AlGaSb (Al fraction 0.125)/AlPSb (Sb fraction 0.875) interface, coherently strained to (001)-oriented InAs / ML-HSE06 with spin–orbit coupling (remark: this method failed a lab check) / valence band lineup (first layer measured from the second layer) 0.49 eV
GaP/GaP interface, coherently strained to (110)-oriented Al0.9375Ga0.0625P / ML-HSE06 with spin–orbit coupling (remark: this method failed a lab check) / valence band lineup (first layer measured from the second layer) 0.00 eV
InAsP (P fraction 0.1875)/Al0.25Ga0.75As0.625Sb0.375 interface, coherently strained to (001)-oriented GaAs / ML-HSE06 with spin–orbit coupling (remark: this method failed a lab check) / valence band lineup (first layer measured from the second layer) -0.18 eV
ZnSeTe (Te fraction 0.125)/GaAs interface, coherently strained to (001)-oriented GaAs / ML-HSE06 with spin–orbit coupling (remark: this method failed a lab check) / valence band lineup (first layer measured from the second layer) -0.64 eV
GaPSb (Sb fraction 0.3125)/GaAsP (P fraction 0.1875) interface, coherently strained to (001)-oriented GaAs / ML-HSE06 with spin–orbit coupling (remark: this method failed a lab check) / valence band lineup (first layer measured from the second layer) 0.23 eV
Si0.75Ge0.25/AlAs0.375P0.625 on GaAs(001) / ML-HSE06 with spin–orbit coupling (remark: this method failed a lab check) / valence band lineup (first layer measured from the second layer) 0.80 eV
AlAsSb (Sb fraction 0.9375)/In0.625Al0.375As0.4375Sb0.5625 interface, coherently strained to (110)-oriented InSb / ML-HSE06 with spin–orbit coupling (remark: this method failed a lab check) / valence band lineup (first layer measured from the second layer) -0.07 eV
In0.125Al0.875As0.125P0.875/Ge on Si(001) / ML-HSE06 with spin–orbit coupling (remark: this method failed a lab check) / valence band lineup (first layer measured from the second layer) -1.58 eV
In0.0625Al0.0625Ga0.875P/Al0.25Ga0.75As0.25Sb0.75 interface, coherently strained to (001)-oriented AlP / ML-HSE06 with spin–orbit coupling (remark: this method failed a lab check) / valence band lineup (first layer measured from the second layer) -1.48 eV
SiGe (Ge fraction 0.84375)/AlP interface, coherently strained to (001)-oriented GaAs / ML-HSE06 with spin–orbit coupling (remark: this method failed a lab check) / valence band lineup (first layer measured from the second layer) 1.42 eV
In0.875Ga0.125As0.8125P0.1875/GaAsSb (Sb fraction 0.75) interface, coherently strained to (001)-oriented InP / ML-HSE06 with spin–orbit coupling (remark: this method failed a lab check) / valence band lineup (first layer measured from the second layer) -0.61 eV
SiGe (Ge fraction 0.9375)/SiGe (Ge fraction 0.21875) interface, coherently strained to (110)-oriented Ge / ML-HSE06 with spin–orbit coupling (remark: this method failed a lab check) / valence band lineup (first layer measured from the second layer) 0.41 eV
GaP/AlGaAs (Al fraction 0.4375) interface, coherently strained to (001)-oriented InP / ML-HSE06 with spin–orbit coupling (remark: this method failed a lab check) / valence band lineup (first layer measured from the second layer) 0.03 eV
Al0.0625Ga0.9375Sb/Al0.8125Ga0.1875Sb on AlSb(001) / ML-HSE06 with spin–orbit coupling (remark: this method failed a lab check) / valence band lineup (first layer measured from the second layer) 0.39 eV
In0.5Ga0.5As/In0.6875Al0.125Ga0.1875As0.3125P0.6875 on In0.625Al0.375As(001) / ML-HSE06 with spin–orbit coupling (remark: this method failed a lab check) / valence band lineup (first layer measured from the second layer) 0.27 eV
GaAsSb (Sb fraction 0.625)/InP interface, coherently strained to (110)-oriented Al0.6875Ga0.3125As / ML-HSE06 with spin–orbit coupling (remark: this method failed a lab check) / valence band lineup (first layer measured from the second layer) 1.02 eV